{"formula": "La8V3Ge12W15", "sg": "Im-3m, No. 229", "xc": "ML-r2SCAN meta-GGA", "shear elastic modulus [GPa]": 81}